Machine-learning estimates, not calculations

wurtzite GaN, nearest-neighbor pair of a Te_N substitution and Na substituting for Ga by surrogate HSE06 (remark: shallow levels aren't counted) → +2/+1 level relative to the VBM 0.76 eV
zinc-blende GaSb (space group F-43m), F_Sb substitution paired with S replacing a Sb atom by ML-predicted HSE06 → binding energy (positive if they attract) (between neutral defects) 0.76 eV
Sc2O3, W_Sc-V_Sc pair in the 0 charge state, bixbyite by ML-estimated r2SCAN → diffusion barrier 3.25 eV
SiC, Cr_Si–V_Si complex with charge -1, 4H by surrogate r2SCAN → migration barrier 3.46 eV
monoclinic HfO2, Sc on Hf's site next to interstitial N by ML-predicted HSE06 → complex binding energy, Sc_Hf(-1) + N_i(-3) → Sc_Hf–N_i(-4) -0.44 eV
monoclinic ZrO2 (space group P21/c), complex of an I_O substitution and a Si_Zr substitution by estimated HSE06 (remark: shallow levels aren't counted) → depth of the +5/+3 level below the CBM 4.93 eV
GeO2, Mn_Ge with a neighbouring V_Ge carrying total charge -3, rutile by ML-predicted r2SCAN → activation energy for migration 3.05 eV
hexagonal La2O3 (space group P-3m1), Zr on La's site next to interstitial H by estimated HSE06 → binding energy with the Fermi level at the conduction band's bottom 0.03 eV
theta-Al2O3, S_O-V_Al complex by estimated HSE06 → reaction energy gain for S_O(+2) + v_Al(-1) → S_O–v_Al(+1) 5.67 eV
bixbyite In2O3, Fe atom occupying an In site paired with a W_In substitution by ML-HSE06 → binding energy of the +2 complex 1.38 eV
Cu2O (space group Pn-3m), P occupying one Cu site as a nearest neighbour of a vacancy left by a missing O atom by ML-estimated HSE06 (remark: shallow levels aren't counted) → ε(+1/0) above the valence band maximum 1.16 eV
β-Ga2O3 (space group C2/m), Ge_Ga-La_Ga complex by surrogate HSE06 → binding energy when E_F lies at the conduction band's bottom 0.09 eV